Surrogate-model predictions

- 3C-SiC, diffusion of the Re_{Si}-V_{Si} complex, +1 charge state: estimated r2SCAN migration barrier 4.78 eV
- monoclinic HfO2, oxygen self-interstitial paired with a lithium interstitial: estimated HSE06 E_bind for Li_{i}^{1+} + O_{i}^{0} ⇌ (Li_{i}-O_{i})^{1+} (isolated defects minus complex) 0.25 eV
- tetragonal ZrO2, migration of the lutetium interstitial, +1 charge state: ML-estimated HSE06 migration barrier 1.75 eV